Crystal	Space group	System	Method	Remark	Result
ScCo–Si(110) interface	-	-	ML-r²SCAN with HSE06 band edges	this method failed a lab check	n-type Schottky barrier height 0.28 eV
Li2CoSi2O6	Fdd2	-	ML-r²SCAN+U	-	electron band mass 26.0 m₀
a-Ge9S87Te4	-	-	an ML model of a learned potential	-	density (d) 2.31 g/cc
Y2Ru2Si	P-43m	-	ML-r2SCAN	-	formation energy per atom -0.54 eV per atom
Rb3LaAs2O6	P-3m1	-	ML-r2SCAN	-	elastic shear modulus 21.4 GPa
Ag2In2TeSe3	C2	-	ML-GW (G0W0 from r²SCAN)	-	predicted energy band gap 0.89 eV
NaTlZrF6	Cmc21	-	ML-r2SCAN	without LO-TO splitting	highest phonon wavenumber at q = 0 (without LO–TO splitting) 567 1/cm
LaWRhScGa2	P3m1	-	ML-PBEsol	-	B0 109 GPa
MgGaY3O7	Pnma	-	ML-HSE06	-	predicted energy band gap 5.02 eV
a-Si0.5Al0.43Sc0.07O0.949N0.534	-	-	ML-HSE06	a learned potential made the glass	predicted bandgap energy with band tails included 4.20 eV
Rb5LiO2Te	P1	-	ML-HSE06	-	predicted energy band gap 2.23 eV
ordered Ga0.5Al0.5As	P-4m2	Al_i migration, ion charge: 3, path: the easiest	ML-r²SCAN on a learned potential's paths	-	migration energy 1.00 eV